A fitted model's guesses (not simulated directly)

When K$_3$Bi$_2$I$_6$Br$_3$ (C2/c) is calculated with ML-r2SCAN+rVV10, the c-axis hole mass m$_h$,c is 1.06 m_e. When FrTlHg$_2$S$_4$ (P2$_1$/m) is calculated with ML-r2SCAN+rVV10, the c-axis hole mass m$_h$,c is 1.92 m_e. When AgC$_6$F$_5$ (pentafluorophenylsilver) (Cmcm) is calculated with ML-r2SCAN+rVV10, the c-axis hole mass m$_h$,c is 1.51 m_e. When Cs$_2$Sn$_2$PSb (P4mm) is calculated with ML-r2SCAN+rVV10, the c-axis hole mass m$_h$,c is 1.61 m_e. We ran ML-r²SCAN on Zn$_2$OSe (I-42d) and found that its c-axis hole mass m$_h$,c is 0.81 m_e. When Rb$_2$AuCl$_5$ (P-3m1) is calculated with ML-r2SCAN+rVV10, the c-axis hole mass m$_h$,c is 1.84 m_e. We ran ML-r²SCAN on Ba3Sr3Mo2N8 (P212121) and found that its c-axis hole mass m$_h$,c is 12.3 m_e. When Ba$_2$TiSnF$_{12}$ (P2$_1$/c) is calculated with ML-r2SCAN+U, the c-axis hole mass m$_h$,c is 16.9 m_e. We ran ML-r²SCAN on BiMnSe$_2$Cl (C2/m) and found that its c-axis hole mass m$_h$,c is 1.89 m_e. We ran ML-r²SCAN on Pr$_2$NBr$_3$ (Ibam) and found that its c-axis hole mass m$_h$,c is 1.44 m_e. We ran ML-r2SCAN+rVV10 on EuICl (Pnma) and found that its c-axis hole mass m$_h$,c is 41 m_e. When Ba$_3$SrGe$_4$F$_{16}$ (I4$_1$/amd) is calculated with ML-r²SCAN, the c-axis hole mass m$_h$,c is 10.8 m_e. When SrLa$_5$YCN$_8$ (Pmc2$_1$) is calculated with ML-r²SCAN, the c-axis hole mass m$_h$,c is 2.09 m_e. We ran ML-r²SCAN on NaMgSF$_4$ (R3) and found that its c-axis hole mass m$_h$,c is 18.0 m_e. When NaLi$_2$IBr$_2$ (P1) is calculated with ML-r2SCAN+rVV10, the c-axis hole mass m$_h$,c is 4.1 m_e. When La$_5$Br$_6$Cl$_4$F$_5$ (R3m) is calculated with ML-r2SCAN+rVV10, the c-axis hole mass m$_h$,c is 3.5 m_e.